Estimated by a model fitted to DFT

Compound  Theory  Remark  Work of separation [J/m2]
ThNi₂(10-10)/TiSi₂(010) (Fddd) stack  surrogate r²SCAN+rVV10  -  4.7
Fd-3m ZnGa2O4(100) on I-42d MgGeAs2(001)  surrogate r²SCAN+rVV10  -  2.3
YB₆(110)/TiSi(001) stack  surrogate r²SCAN+rVV10  -  2.4
TiAl(101)/TiAl-terminated Ti₃AlC(001) interface  surrogate r²SCAN+rVV10  this method has passed no lab check, and failed one on pairs that react  3.1
Pm-3m BaZrO3(110) on R3m BaTiO3(11-20)  surrogate r²SCAN+rVV10  -  3
P6322 Ni3N(0001) on F-43m AgI(111)A  surrogate r²SCAN+rVV10  this method failed a lab check: work of separation  1.3
Pt₂B(0001)/Cu₃Au(111) stack  surrogate r²SCAN+rVV10  -  3.7
Fm-3m Pt(100) on P-43m Cu3TaS4(100)  surrogate r²SCAN+rVV10  this method failed a lab check: work of separation  1.7
Fd-3m ZrMo2(110) on R-3m NaInS2(10-14)  surrogate r²SCAN+rVV10  this method failed a lab check: work of separation  2.2
MnPt(101)/Nb₂O₅(100) stack  surrogate r²SCAN+rVV10  this method failed a lab check: work of separation  1.4
R-3m NaYS2(0001) on F-43m AlAs(111)A  surrogate r²SCAN+rVV10  -  0.6
NbPd₃(101)/MnO₂(100) stack  surrogate r²SCAN+rVV10  this method failed a lab check: work of separation  3.8
RbErS₂(0001)/PtS(100) stack  surrogate r²SCAN+rVV10  -  0.7
RuAl(100)/Sr(10-10) stack  surrogate r²SCAN+rVV10  -  2.6
NaHF₂(11-20)/SrBi₂O₄(100) stack  surrogate r²SCAN+rVV10  -  0.3
Fm-3m InTe(110) on Pnma TiSi(110)  surrogate r²SCAN+rVV10  -  1.2
Ir₃Si(001)/Ni₂Ge(001) stack  surrogate r²SCAN+rVV10  -  4.6
Sr(111)/Ta₂B(101) interface  surrogate r²SCAN+rVV10  this method has passed no lab check, and failed one on pairs that react  2.1
CoAl(110)/fcc Co(110) stack  surrogate r²SCAN+rVV10  -  3.9
R-3m Sb2Te2Se(0001) on Fm-3m Rb2SnCl6(111)  surrogate r²SCAN+rVV10  -  0.2
Pd₃Sn(111)/LaRu₂(111) stack  surrogate r²SCAN+rVV10  -  2.8
Ho₂O₂Se(0001)/Cs₂S(001) stack  surrogate r²SCAN+rVV10  -  0.3
RuSi(110)/BeTe(110) stack  surrogate r²SCAN+rVV10  -  1.3
Nb₂B₃(010)/SiC₂N₄(110) stack  surrogate r²SCAN+rVV10  this method failed a lab check: work of separation  1.2
Pm-3m NdCd(100) on Im-3m Ir3Ge7(100)  surrogate r²SCAN+rVV10  -  3.1
Fm-3m SrSe(100) on P-3m1 CaMg2Bi2(10-11)  surrogate r²SCAN+rVV10  -  0.6
Cu₃Al(100)/PdSi(101) stack  surrogate r²SCAN+rVV10  -  2.6
Zn(0001) on PtSi(111) (MnP structure)  surrogate r²SCAN+rVV10  this method has passed no lab check, and failed one on pairs that react  1.8
Mg(0001)/GdSb(100) stack  surrogate r²SCAN+rVV10  -  1.2
CoSn(0001)/TiO₂(101) (P4₂/mnm) stack  surrogate r²SCAN+rVV10  this method failed a lab check: work of separation  1.5
Fm-3m TiN(100) on Pbam Ti9Se2(010)  surrogate r²SCAN+rVV10  -  2.1
trigonal SiO₂(10-10)/ZrSe₃(001) stack  surrogate r²SCAN+rVV10  -  0.5